ML estimates for possibly hypothetical materials (not first-principles results).

La₂Dy₆Bi₃SbS₁₈ (P1̄) by ML-r²SCAN → clamped-ion permittivity ε∞ computed with the r2SCAN functional 7.86
BaCa₂V₂O₈ (R3̄) by ML-r²SCAN → high-frequency relative permittivity 3.69
tricesium antimonide (P6₃/mmc) by ML-HSE06 → high-frequency relative permittivity 6.36
Mg₃Ga₂N₄ (P3̄m1) by ML-HSE06 → high-frequency relative permittivity 5.24
Li₂BeBr₄ (I4̄2m) by ML-r²SCAN → clamped-ion permittivity ε∞ computed with the r2SCAN functional 2.80
SrGa₂B₂O₇ (Cmc2₁) by ML-HSE06 → high-frequency relative permittivity 2.85
Sr2GdTaO6 (P21/c) by ML-r²SCAN → clamped-ion permittivity ε∞ computed with the r2SCAN functional 4.13
spinel CuIn₅S₈ by ML-r²SCAN and r²SCAN+rVV10 → high-frequency relative permittivity 7.56